# Machine-learning estimates for known or invented materials

## junction between InAs and Al0.25Ga0.75Sb on a (001) In0.25Al0.75As substrate
ML-HSE06 with spin–orbit coupling results
remark: this method failed a lab check
electron barrier from the first layer into the second: 0.94 eV

## junction between In0.1875Al0.3125Ga0.5As and AlAs0.75Sb0.25 on a (001) InP substrate
ML-HSE06 with spin–orbit coupling results
remark: this method failed a lab check
electron barrier from the first layer into the second: 0.27 eV